Estimates, from a fitted model

Columns: ML-estimated Debye temperature [kelvin]; ML-estimated melting point [K]; ML-estimated total thermal conductivity [W/(m K)]; ML-estimated bulk modulus K [GPa]; ML-estimated atomic volume [Å³]
TaSe₁.₁₃S₀.₈₇, 209, 1539, 9.4, 48, 20.9
cubic Sr₈Ga₈.₄₅Si₃₇.₅₅ (Pm3̄n, cubic), 414, 1138, 10.2, 77, 20.3
Co₂O₇Os₂, 450, 1560, 8.4, 210, 10.35
Na₂OV, 365, 1220, 6.6, 45, 16.77
Yb4Ga23Ni6, 290, 1023, 27.2, 90, 16.45
tetragonal LaNdOSSe (P4/nmm, tetragonal), 270, 1915, 2.11, 78, 22.6
Fe5Sn4, 303, 1213, 6.3, 90, 16.53
Ce₃Ge₈Rh₃Ru, 275, 1543, 1.98, 110, 18.55
Fe₂O₁₂W₃, 321, 1436, 3.64, 63, 15.66
K₂MoO₇S, 266, 804, 1.52, 24, 15.81
NbBeGe, 485, 1919, 24.2, 160, 13.60
Nb₀.₀₇Ti₀.₉₃Se₂, 228, 1433, 3.30, 38, 21.7
CuScSi₆, 530, 1133, 19.1, 100, 16.43
Co₃P, 426, 1380, 3.55, 200, 10.94
Ni₄P₁₂Sr, 513, 1318, 7.1, 120, 15.22
Er₆Hf₆O₂₄W, 422, 2342, 2.12, 170, 12.49
CsMn2S2, 224, 1524, 1.65, 27, 25.3
Ba0.8075Pr0.0425As12Ir4, 304, 1653, 4.51, 140, 19.03
Cu₀.₂Mn₀.₈, 393, 1327, 14.1, 100, 13.31
Ir₂Ru₁₅S₁₅, 355, 1540, 4.65, 170, 15.42
TiGe3, 421, 1213, 29.2, 110, 16.41
Nb₇.₈Fe₅.₂, 396, 1797, 10.1, 210, 15.13
Ca₃P₄Ru₄, 359, 1774, 9.5, 120, 17.30
Nb7Co3Ga8 (P6/mmm), 426, 1603, 8.8, 180, 15.13
orthorhombic Dy₃F₄In₄ (Immm, orthorhombic), 219, 1285, 18.0, 63, 20.2
tetragonal B₂Co₃ (P4/mbm, tetragonal), 588, 1591, 22.2, 250, 8.61
AsLaOV, 311, 1959, 4.40, 90, 17.70
SrCo5Sb3, 282, 1395, 3.40, 100, 17.38
SiTi₃, 436, 1998, 11.6, 130, 15.87
MgNi₃C₀.₈₉₂₄N₀.₀₇₇₆, 304, 1443, 11.6, 160, 10.91
Nb₀.₈₃Hf₀.₁₇, 236, 2351, 22.6, 150, 18.75
Ag₂PtY, 221, 1554, 37.7, 110, 18.78